LuSi (Cmcm) / ML-r²SCAN / compression modulus: 101 GPa
TlAgS2 (I-4m2) / ML-r²SCAN / predicted energy gap: 0.00 eV
monoclinic BiO2(100)/cubic TaIr3(110) / ML-r²SCAN+rVV10 (remark: this method failed a lab check) / W_sep: 3.34 J m⁻²
Ba24Nb15SbO64 (R3m) / ML-DD-RSH-CAM with spin-orbit coupling / predicted energy gap: 6.59 eV
Nd2ZrTlAg3Cl14 (P-31c) / ML-r²SCAN+rVV10 / effective hole mass: 4.6 m₀
La8CoPt2 (C2/m) / ML-r²SCAN / predicted energy gap: 0.00 eV
Mg2Pd5InB2 (P4/mbm), neutral Mg vacancy, Mg-rich / ML-r²SCAN / formation enthalpy: 1.92 eV
a-Ge58Si6Sb11S25 / ML-r²SCAN with HSE06's shift (remark: a learned potential made the glass; this method failed a lab check) / predicted Tauc bandgap Eg: 0.50 eV
Ga(010) deposited on LaAlO3(10−10) / ML-r²SCAN+rVV10 (remark: this method failed a lab check) / W_sep: 0.90 J m⁻²
NaAl2O4 (C2) / ML-PBEsol / enthalpy of formation: -2.51 eV atom⁻¹
NaCu2BiF8 (I422) / ML-r²SCAN / me*: 19.2 m₀
amorphous Si74Ba14La12 oxynitride with 35% N / ML-r²SCAN (remark: a learned potential made the glass) / static relative permittivity: 9.9